Estimates for ideal, clean interfaces

cubic CaSe(100) on trigonal CaZn<sub>2</sub>P<sub>2</sub>(0001) by ML-predicted r²SCAN+rVV10 -> work of interfacial separation 0.57 J/m2
cubic HfW<sub>2</sub>(111) on tetragonal RuO<sub>2</sub>(110) by ML-predicted r²SCAN+rVV10 -> work of interfacial separation 5.04 J/m2
P63/mcm Zr5Ge3(10-10) on P21/m Bi2In4S9(100) by ML-predicted r²SCAN+rVV10 (remark: this method failed a lab check: work of separation) -> work of interfacial separation 1.89 J/m2
I41/amd YSi2(001) on Pm-3m VRh3(100) by ML-predicted r²SCAN+rVV10 -> work of interfacial separation 5.7 J/m2
hexagonal Mg(0001) on tetragonal Hf<sub>2</sub>Si(211) by ML-predicted r²SCAN+rVV10 -> work of interfacial separation 2.14 J/m2
orthorhombic Nb<sub>2</sub>C(100) on orthorhombic Cu<sub>2</sub>MgSiSe<sub>4</sub>(010) by ML-predicted r²SCAN+rVV10 (remark: this method failed a lab check: work of separation) -> work of interfacial separation 2.13 J/m2
orthorhombic CuSe<sub>2</sub>(010) on tetragonal TiAl<sub>3</sub>(112) by ML-predicted r²SCAN+rVV10 -> work of interfacial separation 1.62 J/m2
R-3m LiPb(10-11) on P6/mmm YB2(10-11) by ML-predicted r²SCAN+rVV10 -> work of interfacial separation 1.62 J/m2
I4/mmm VNi3(001) on Cmcm NiB(111) by ML-predicted r²SCAN+rVV10 -> work of interfacial separation 4.81 J/m2
Cmcm MgTi2O5(001) on Fm-3m LiF(100) by ML-predicted r²SCAN+rVV10 -> work of interfacial separation 0.5 J/m2
cubic Mg<sub>2</sub>Ge(110) on trigonal Tm<sub>2</sub>O<sub>2</sub>S(0001) by ML-predicted r²SCAN+rVV10 -> work of interfacial separation 1.19 J/m2
cubic ErAs(100) on orthorhombic ZrPtGe(001) by ML-predicted r²SCAN+rVV10 -> work of interfacial separation 2.03 J/m2
monoclinic ZrTe<sub>3</sub>(001) on HfO<sub>2</sub>(110) (Pca2<sub>1</sub>) by ML-predicted r²SCAN+rVV10 (remark: this method failed a lab check: work of separation) -> work of interfacial separation 0.62 J/m2
tetragonal SnO(001) on orthorhombic Ge<sub>2</sub>ON<sub>2</sub>(110) by ML-predicted r²SCAN+rVV10 -> work of interfacial separation 0.98 J/m2
hexagonal C(0001) on cubic YPt<sub>3</sub>(100) by ML-predicted r²SCAN+rVV10 -> work of interfacial separation 0.74 J/m2
tetragonal PaAs<sub>2</sub>(001) on cubic RuS<sub>2</sub>(100) by ML-predicted r²SCAN+rVV10 (remark: this method failed a lab check: work of separation) -> work of interfacial separation 1.99 J/m2
tetragonal SrNb<sub>4</sub>O<sub>6</sub>(001) on cubic InAs(110) by ML-predicted r²SCAN+rVV10 (remark: this method failed a lab check: work of separation) -> work of interfacial separation 0.89 J/m2
cubic TaN(100) on tetragonal Si<sub>3</sub>Ge(110) [diamond structure (100)] by ML-predicted r²SCAN+rVV10 (remark: this method failed a lab check: work of separation) -> work of interfacial separation 1.92 J/m2
cubic GdSb(100) on hexagonal MoTe<sub>2</sub>(0001) by ML-predicted r²SCAN+rVV10 (remark: this method failed a lab check: work of separation) -> work of interfacial separation 0.72 J/m2
orthorhombic Ga(001) on cubic AlSb(111)B by ML-predicted r²SCAN+rVV10 (remark: this method failed a lab check: work of separation) -> work of interfacial separation 1.31 J/m2
Fm-3m La(100) on F-43m VFeSb(100) by ML-predicted r²SCAN+rVV10 (remark: this method failed a lab check: work of separation) -> work of interfacial separation 2.67 J/m2
cubic VTc(100) on cubic Ag(111) by ML-predicted r²SCAN+rVV10 -> work of interfacial separation 2.89 J/m2
cubic HfW<sub>2</sub>(111) on cubic ScSe(100) by ML-predicted r²SCAN+rVV10 -> work of interfacial separation 2.32 J/m2
cubic CdSe(110) on trigonal Er<sub>2</sub>O<sub>2</sub>Se(01-11) by ML-predicted r²SCAN+rVV10 -> work of interfacial separation 0.43 J/m2
Pnnm InS(100) on F-43m NdPdBi(110) by ML-predicted r²SCAN+rVV10 -> work of interfacial separation 0.91 J/m2
orthorhombic PtSi(100) on cubic CsF(100) by ML-predicted r²SCAN+rVV10 (remark: this method failed a lab check: work of separation) -> work of interfacial separation 0.63 J/m2
cubic RuAl(110) on orthorhombic YGe(010) by ML-predicted r²SCAN+rVV10 -> work of interfacial separation 3.25 J/m2
Fm-3m Pd(111) on F-43m InP(111)B by ML-predicted r²SCAN+rVV10 (remark: this method failed a lab check: work of separation) -> work of interfacial separation 3.05 J/m2
tetragonal Pd<sub>4</sub>S(001) on orthorhombic PbZrO<sub>3</sub>(001) by ML-predicted r²SCAN+rVV10 (remark: this method failed a lab check: work of separation) -> work of interfacial separation 1.52 J/m2
orthorhombic Co<sub>2</sub>Si(001) on cubic Lu<sub>2</sub>Ti<sub>2</sub>O<sub>7</sub>(110) by ML-predicted r²SCAN+rVV10 (remark: this method failed a lab check: work of separation) -> work of interfacial separation 1.63 J/m2
P63/mmc Ti(10-11) on Fm-3m Pd(100) by ML-predicted r²SCAN+rVV10 -> work of interfacial separation 5.9 J/m2
cubic YPt<sub>2</sub>(111) on tetragonal CoSn<sub>2</sub>(100) by ML-predicted r²SCAN+rVV10 -> work of interfacial separation 2.53 J/m2